Values estimated by a neural network for possibly hypothetical materials:

We ran ML-DFT (r2SCAN) on KBaZnSe2SO (space group P1) and found that its Debye temperature θD from the average phonon frequency is 325 K.